Values estimated by a neural network for real and hypothetical materials.

| formula | symmetry | case | theory | electron work function [eV] |
|---|---|---|---|---|
| hexagonal Y₆Hf₉Ge₅Pt₅ | P6̄2m, hexagonal | (213̄1) facet | ML-r2SCAN | 3.68 |